Estimates for ideal, clean interfaces

[surrogate r2SCAN+rVV10] Im-3m cesium (110)/Pnma yttrium scandate (100) stack (remark: this method failed a lab check: work of separation): work of separation = 0.51 J/m²